These calculated values have been blurred a little, so none is exact

wurtzite AlN in P63mc, Be on Al's site next to Ti on Al's site
functional: approximate HSE06
binding energy (positive if they attract) (Fermi level at mid-gap): 1 eV

HfSiO4 in I41/amd, (N_O + N_O) complex
functional: approximate HSE06
binding energy (positive if they attract) (Fermi level at the conduction band's bottom): -0.37 eV

rock-salt ZrN in Fm-3m, diffusion of Zr-site Pt via Zr vacancies
functional: approximate r2SCAN
migration barrier (in all three dimensions): 3.44 eV

CaF2 in Fm-3m, (F_i + La_Ca) complex
functional: approximate HSE06
transition level above valence band (+1/0): 1.19 eV